Estimates, from a fitted model

# ML-estimated electrical resistivity ρ [μΩ·cm]; ML-estimated thermal conductivity k [W/(cm K)]
CoZr2B is 74 0.150
Ru2Si (space group Pnma) is 82 0.139
Ca3Ni4Al13 is 24.3 0.337
HoRu4As12 is 537 0.0305
Ru4NdAs12 is 533 0.0322
Zr3Ge (space group P42/n) is 154 0.0362
NiPt2 is 10.2 0.74
Pt3Pb2 (space group P63/mmc) is 74 0.111
Lu0.6Ce0.4 is 92 0.095
RbAl0.99Ga0.01Ge is 236 0.0256
Pt5SiB2 is 45.3 0.183
CeSi0.2C1.8 is 105 0.055
MnTiSi is 146 0.075
CeAl1.48Si0.52 is 89 0.069
GePtW is 259 0.052
Co3Yb is 54 0.169